ML-r²SCAN with HSE06's shift predicts that non-crystalline silicon aluminum oxynitride (Al/(Si+Al) = 0.5, N/(N+O) = 0.42) (remark: a learned potential made the glass; this method failed a lab check) has a predicted Tauc gap of 5.15 eV. ML-r²SCAN with HSE06's shift gives non-crystalline Si0.6Mg0.35Al0.05O1.63 (remark: a learned potential made the glass; this method failed a lab check) a predicted Tauc gap of 6.13 eV. ML-r²SCAN with HSE06's shift predicts that amorphous Al42Si30Ti24B4 oxynitride with 15% N (remark: a learned potential made the glass; this method failed a lab check) has a predicted Tauc gap of 3.97 eV. ML-r²SCAN with HSE06's shift gives non-crystalline Zr0.44Li0.29P0.15Si0.12O1.64 (remark: a learned potential made the glass; this method failed a lab check) a predicted Tauc gap of 5.50 eV. ML-r²SCAN with HSE06's shift predicts that non-crystalline Al0.61Hf0.33Nb0.06O1.73 (remark: a learned potential made the glass; this method failed a lab check) has a predicted Tauc gap of 4.59 eV. ML-r²SCAN with HSE06's shift gives amorphous Se52Hf48 (remark: a learned potential made the glass; this method failed a lab check) a predicted Tauc gap of 2.58 eV. ML-r²SCAN with HSE06's shift predicts that non-crystalline Ta0.73Ge0.27O2.37 (remark: a learned potential made the glass; this method failed a lab check) has a predicted Tauc gap of 4.85 eV. ML-r²SCAN with HSE06's shift gives non-crystalline Zn0.62Ge0.3W0.08O1.46 (remark: a learned potential made the glass; this method failed a lab check) a predicted Tauc gap of 3.51 eV. ML-r²SCAN with HSE06's shift gives amorphous B67Ge27Ti6 oxide (remark: a learned potential made the glass; this method failed a lab check) a predicted Tauc gap of 5.46 eV. ML-r²SCAN with HSE06's shift gives amorphous Ge35In14Se24Sb27 (remark: a learned potential made the glass; this method failed a lab check) a predicted Tauc gap of 0.27 eV. ML-r²SCAN with HSE06's shift predicts that non-crystalline aluminum titanium oxynitride (Ti/(Al+Ti) = 0.21, N/(N+O) = 0.68) (remark: a learned potential made the glass; this method failed a lab check) has a predicted Tauc gap of 3.39 eV. ML-r²SCAN with HSE06's shift gives non-crystalline Ti0.3Al0.25Si0.23Zr0.22O1.88 (remark: a learned potential made the glass; this method failed a lab check) a predicted Tauc gap of 4.43 eV.